compound  space group  theory  remark  result
trigonal YPtAsO6  P-31c, #163  ML-DFT (r2SCAN)  -  shear modulus 82 GPa
film of ScRh3(111) on Zr2N2S(0001)  -  ML-r2SCAN+rVV10 with HSE06 band edges  this method failed a lab check  electron barrier -0.02 eV